Approximate values from a learned model.

compound & symmetry & functional & estimated band gap [eV] \\
\hline
C4H12B10O4 & P-1 & ML-r²SCAN+rVV10 & 5.02 \\